* gallium protactinium hafnium nitride (GaPaHf2N4) (R-3m): ML-r2SCAN meta-GGA estimated energy band gap 0.00 eV